{"compound": "La5Cu19I12", "space_group": "Pmm2", "method": "ML-r2SCAN", "plasma frequency ω_p [eV]": 1.96}
{"compound": "La3GaAlSi2", "space_group": "Imm2", "method": "ML-r2SCAN", "plasma frequency ω_p [eV]": 2.47}
{"compound": "Pd2CuV", "space_group": "Fm-3m", "method": "ML-r2SCAN", "plasma frequency ω_p [eV]": 3.50}
{"compound": "VIrZn4", "space_group": "F-43m", "method": "ML-r2SCAN, from the Fermi surface", "average unscreened plasma frequency [eV]": 2.04}
{"compound": "TaMoSe4", "space_group": "R-3m", "method": "ML-r2SCAN+rVV10", "plasma frequency ω_p [eV]": 2.22}
{"compound": "TiSiRuW", "space_group": "P312", "method": "ML-r2SCAN", "plasma frequency ω_p [eV]": 3.25}
{"compound": "Sc16MnGe3Te12", "space_group": "P2/m", "method": "ML-r2SCAN", "plasma frequency ω_p [eV]": 1.90}
{"compound": "TaZnAs4Au7", "space_group": "R-3m", "method": "ML-r2SCAN", "plasma frequency ω_p [eV]": 3.71}
{"compound": "La19In4Ag21As7", "space_group": "P-31m", "method": "ML-r2SCAN", "plasma frequency ω_p [eV]": 1.73}
{"compound": "Co4NiGe", "space_group": "C2/m", "method": "ML-r2SCAN", "plasma frequency ω_p [eV]": 5.30}
{"compound": "LaY6MgZn2Ir22", "space_group": "R-3m", "method": "ML-r2SCAN", "plasma frequency ω_p [eV]": 2.49}
{"compound": "TiTaN2", "space_group": "R-3m", "method": "ML-r2SCAN, from the Fermi surface", "average unscreened plasma frequency [eV]": 8.74}
{"compound": "IrPdZnAl", "space_group": "P4mm", "method": "ML-r2SCAN", "plasma frequency ω_p [eV]": 5.44}
{"compound": "Ti2Ir3Pd3", "space_group": "Pmmm", "method": "ML-r2SCAN", "plasma frequency ω_p [eV]": 4.49}
{"compound": "Ni8SbSi7", "space_group": "P-1", "method": "ML-r2SCAN", "plasma frequency ω_p [eV]": 4.36}
{"compound": "Zr3ScAl4", "space_group": "I4/mmm", "method": "ML-r2SCAN", "plasma frequency ω_p [eV]": 3.81}